Machine-learning estimates, not calculations

compound  symmetry  case  functional  remark  result
Si  Fd-3m  Br_i^-1, diamond-cubic  ML-r2SCAN  -  rate-limiting migration barrier 1.15 eV
zinc-blende AlAs  -  He atom at an interstitial site in the 0 charge state  ML-r2SCAN  -  activation energy for migration 0.83 eV
zinc-blende CdTe  -  N interstitial with charge -3  surrogate r2SCAN  -  migration enthalpy 1.32 eV
monoclinic ZrO2  -  indium at a zirconium site paired with nitrogen in place of one oxygen atom  ML-HSE06  -  association energy for In_Zr(-1) + N_O(-1) → In_Zr–N_O(-2) -0.17 eV
3C-SiC  F-43m  F on C's site next to interstitial Mn  estimated HSE06  shallow levels aren't counted  thermodynamic +1/0 level above the valence band 2 eV
ferroelectric orthorhombic HfO2  -  nearest-neighbor pair of a vacant O site and P on the Hf site  estimated HSE06  shallow levels aren't counted  ε(+3/+1) − E_V 3.66 eV
zinc-blende GaAs  F-43m  substitutional Sr on the Ga site with Zn substituting for Ga as its nearest neighbour  ML-predicted HSE06  -  binding energy (positive if they attract) (Fermi level at the conduction band's bottom) -0.23 eV
InP  -  interstitial W with charge 0, zinc-blende  surrogate r2SCAN  -  migration barrier 1.12 eV
quartz (SiO2)  P3221  Ga on Si's site next to Sn on Si's site  ML-HSE06  shallow levels aren't counted  transition level above valence band (0/-1) 1.58 eV
Si3N4  P63/m  Lu interstitial [+3], β-phase  ML-predicted r2SCAN  -  migration enthalpy 0.33 eV
InGaZnO4  P2/m  Na in place of one Zn atom next to a Na_i interstitial, an ordered alloy  ML-HSE06  -  association energy for Na_Zn(-1) + Na_i(+1) → Na_Zn–Na_i(0) 0.56 eV
molybdenite (MoS2)  P63/mmc  single K interstitial adjacent to Nb occupying one Mo site  surrogate HSE06  -  binding energy (positive if they attract) (Nb_Mo(-1) + K_i(+1) → Nb_Mo–K_i(0)) 0.39 eV